Estimated by a model fitted to DFT

| formula | symmetry | case | functional | result |
|---|---|---|---|---|
| HfSiO4 | I41/amd | nearest-neighbour configuration of the H_i defect and Sb on the Si sublattice | ML-estimated HSE06 | binding energy (positive if they attract) (Fermi level at the conduction band's bottom) -0.22 eV |
| wurtzite BeO | P63mc | Ge on Be's site next to interstitial F | estimated HSE06 | binding energy associated with Ge_Be(+2) + F_i(0) → Ge_Be–F_i(+2) -0.01 eV |
| 2H-MoS2 | P63/mmc | Re_Mo substitution paired with W replacing a Mo atom | estimated HSE06 | reaction energy gain for Re_Mo(+1) + W_Mo(0) → Re_Mo–W_Mo(+1) -0.19 eV |
| zinc-blende InP | - | Mg_In-Ti_In complex | ML-estimated HSE06 | complex binding energy with E_F at mid-gap 0.31 eV |